Machine-learning estimates, not calculations

Crystal & Case & Method & Charge-neutral pair binding energy [eV] \\
\hline
monoclinic HfO2 & Cr_i defect and the Nb-on-Hf substitution side by side & ML-predicted HSE06 & 0.51 \\